Estimates from a network trained on simulations for known or invented materials (not first-principles results).

[ML-DFT-PBEsol] ZrFeSi (space group I4/mmm), (001) surface: surface energy = 1.92 J/m²
[ML-DFT-r2SCAN] KTbP4O12 (space group P21): hole mass = 13.9 m_e
[ML-DFT-r2SCAN] Ca2OsGe3 (space group P63/mmc): shear modulus = 55 GPa
[ML-DFT-r2SCAN] Cu2UWTa2O12 (space group P2): mean lattice thermal conductivity with one isotope of each element at 300 K by the Boltzmann equation in r2SCAN = 1.80 W/(m K)